These calculated values have been blurred a little, so none is exact

With approximate HSE, we obtain for the V_Hf–F_O center in HfO2 (Pca2_1) (remark: F_O–v_Hf can rearrange into a lower defect; v_Hf can rearrange into a lower defect) a binding energy (positive if they attract) (F_O(+1) + v_Hf(-2) → F_O–v_Hf(-1)) of 0.89 eV. Calculations on Ca on Al's site next to Ga on Al's site in alpha-Al2O3 (R-3c) with approximate HSE yield a binding energy (positive if they attract) (Ca_Al(-1) + Ga_Al(0) → Ca_Al–Ga_Al(-1)) of -0.2 eV. Calculations on the F_i–Sn_Ga center in wurtzite GaN with approximate HSE (remark: F_i can rearrange into a lower defect) yield a binding energy (positive if they attract) (Sn_Ga(+1) + F_i(0) → Sn_Ga–F_i(+1)) of 0.46 eV. With approximate HSE, we obtain for the Li_Ga–F_O center in beta-Ga2O3 (C2/m) a binding energy (positive if they attract) (Fermi level at mid-gap) of 1.54 eV. With approximate HSE, we obtain for the Al_Y–Al_Y center in cubic Y2O3 a binding energy (positive if they attract) (Al_Y(-1) + Al_Y(0) → Al_Y–Al_Y(-1)) of 0.61 eV. Calculations on the N_i–Zr_Al center in wurtzite AlN with approximate HSE yield a binding energy (positive if they attract) (between neutral defects) of 4.05 eV. Calculations on the Sc_Zr–Cl_O center in monoclinic ZrO2 with approximate HSE yield a binding energy (positive if they attract) (Cl_O(0) + Sc_Zr(-1) → Cl_O–Sc_Zr(-1)) of 0.83 eV. Calculations on Cl on C's site next to vanadium (V, which isn't a vacancy) on Si's site in 4H-SiC (P63mc) with approximate HSE yield a binding energy (positive if they attract) (Fermi level at mid-gap) of 2.04 eV. Calculations on the W_Mo–O_S center in 2H-MoS2 (P6_3/mmc) with approximate HSE yield a binding energy (positive if they attract) (O_S(0) + W_Mo(0) → O_S–W_Mo(0)) of 0.06 eV. Calculations on the Sn_C–B_C center in cubic diamond (C) with approximate HSE yield a binding energy (positive if they attract) (B_C(-1) + Sn_C(0) → B_C–Sn_C(-1)) of -1.19 eV. Calculations on the H_i–Te_As center in cubic GaAs with approximate HSE yield a binding energy (positive if they attract) (between neutral defects) of 1.59 eV. With approximate HSE, we obtain for In on Ge's site next to interstitial F in diamond-cubic Ge (Fd-3m) a binding energy (positive if they attract) (Fermi level at the valence band's top) of 0.39 eV. With approximate HSE, we obtain for Ga on Zn's site next to Si on Zn's site in wurtzite ZnO (P63mc) a binding energy (positive if they attract) (Ga_Zn(+1) + Si_Zn(+2) → Ga_Zn–Si_Zn(+3)) of -0.96 eV. With approximate HSE, we obtain for C on O's site next to Zr on Si's site in alpha-quartz SiO2 (P3221) (remark: the host may rearrange around C_O–Zr_Si(+1)) a binding energy (positive if they attract) (C_O(+1) + Zr_Si(0) → C_O–Zr_Si(+1)) of 1.35 eV.